Estimates, from a fitted model

For each compound: ML-estimated heat of formation [eV/atom]; ML-estimated bulk modulus [gigapascals]; ML-estimated total thermal conductivity [W/(m K)]; ML-estimated mean atomic volume [Å³]; ML-estimated maximum zone-centre phonon frequency [cm⁻¹]
Mn2IrSe2O9, -1.28 60 2.47 13.31 899
CuTi1.96Co0.04S4, -1.26 102 2.19 17.83 398
HfCu2, -0.18 133 23.7 14.97 209
FeHoS3, -1.45 80 1.70 19.15 364
Al3Ni5, -0.54 167 29.8 11.71 376
CsAuBr4, -0.88 10.7 0.391 35.5 256
Sn2W, 0.10 127 14.3 20.4 213
Co0.85Mn0.15Te1.77, -0.27 72 6.5 21.8 248
Ba2Cu3(ISe2)2 (I4/mmm), -1.08 33.2 0.91 27.6 220
YAu3, -0.66 112 37.2 19.31 157
RhSeI, -0.40 33.4 3.45 24.8 270
Na0.1Cu1.9TlTe2, -0.21 34.5 6.2 24.6 194
YSi3, -0.43 91 19.1 17.66 402
Pd3Ge0.1Pb0.9 (Pm-3m), -0.32 148 1.40 16.13 199
Tl(AgTe)2 (I4/mmm), -0.15 32.3 5.7 27.3 146
CuF2(H2S)2, -0.84 21.3 1.49 12.05 2603
Cs2KScBr6, -2.10 15.3 0.58 37.1 239
YFe, -0.05 72 10.7 20.6 217
Fe0.39Sc1.61O3, -3.45 190 7.3 11.38 696
tricobalt phosphide (Co3P), -0.40 196 3.55 10.94 433
Rb3CoS3, -1.12 20.7 0.86 30.6 405
Re2Se2O13, -1.09 27.9 3.52 14.05 1103
PrAgS2, -1.55 65 1.02 22.4 277
SrRh2O4, -1.67 174 5.2 11.59 609
Cu2P, -0.13 118 36.6 13.04 316
MnNi2H4S3O13, -1.49 57 2.79 10.39 2393
Mn4Pr3Ge4, -0.64 79 2.56 20.0 252
Cd3SnCl8, -1.25 25.6 0.64 25.9 252
Zn2Ag2O3 (I41/amd), -1.00 114 2.97 13.56 612
La2CdSnSb4, -0.76 59 8.5 29.3 156
As3Au, 0.01 65 2.72 22.0 264
CsGd2AgTe4, -1.34 32.3 0.73 34.1 158